Estimates, from a fitted model

Each compound, then its ML-estimated rigidity [GPa]
Sr₀.₉₃Ca₀.₀₇ZrO₃: 91
Si0.01B4.222C0.99: 189
Be₀.₅₄La₀.₄₆FeO₃: 77
AlBO: 109
In₂ZnSe₃Te: 18.9
Sn₃Sr₂O₈: 50
RbCdInSe3: 11.2
Sc₃Sb₂: 42.4
Zr₂La₂S₇: 36.0
F₄Mn: 18.2
Sc0.6Al0.4F3: 52
orthorhombic Co₂Pr₂Ge (Immm): 29.1
TbB2H2: 79
AuAl: 42.5
PtFe₂B₂: 91
Hf₀.₇Ta₀.₃C₀.₉₉: 211
ZnAl₂K₃F₁₁: 29.9
Si₀.₉₇B₀.₀₃C₁.₀₁₇Ge₀.₀₁₅: 178
VRe3 (Fm-3m): 141
Sr13Li6Ca12Si14: 23.7
Ni₂MnTiSb₂: 53
Mg₂Cd: 19.5
cubic BaCsF₃ (Pm3̄m): 16.8
PtCuMn₂: 64
MoTe₄Pt: 26.9
AlTi₃O₂: 92
Mo₃Ca₁₀H₄SeO₂₄: 30.2
EuGeP₂: 32.6
Nb₉Ta₆Na₄Se₃₉: 21.0
Er₂Fe₄O₉: 72
YSb₀.₀₆Cd₁.₉₄: 33.8
Ho₀.₉₉Lu₀.₀₁: 26.7